Estimates from a network trained on simulations for materials that may not exist (not calculations).

BaPdPt (space group Imma) | ML-r2SCAN | modulus of rigidity 35.4 GPa
Hf3In2Al (space group P-421m) | ML-r2SCAN | modulus of rigidity 57 GPa
Ni-Cu compound Ni3Cu (space group Imm2, No. 44) | ML-r2SCAN | modulus of rigidity 85 GPa
KZr2Al15CrN19 (space group P-1, No. 2) | ML-r2SCAN | modulus of rigidity 90 GPa
MgSc7In3Ga3Ru (space group Ima2, No. 46) | ML-r2SCAN | modulus of rigidity 43.9 GPa
Ca5B4TeO14 (space group P4/mnc, No. 128) | ML-r2SCAN | modulus of rigidity 47.2 GPa
Sr2Ga4SiAs4S4 (space group P-4, No. 81) | ML-r2SCAN | modulus of rigidity 25.4 GPa
GeGa3Se4 (space group Pnma, No. 62) | ML-r2SCAN+rVV10 | modulus of rigidity 17.3 GPa